According to ML-r2SCAN with HSE06 band edges, the point defect N_Se in Cu2GeS2Se2Zn (space group Pmn21, #31) (remark: further charges may be stable) has a transition level above valence band (0/-1) of 0.18 eV.
According to ML-HSE06 hybrid DFT, the point defect Mg_Sc in brownmillerite GaO5ScSr2 (remark: further charges may be stable) has a transition level above valence band (0/-1) of 0.55 eV.